Task: estimate the ML-DFT (r2SCAN) result for Bi1 Li5 O1 in Cmcm.
Answer: predicted hydrostatic deformation potential of the gap (dE_g/dlnV) -0.67 eV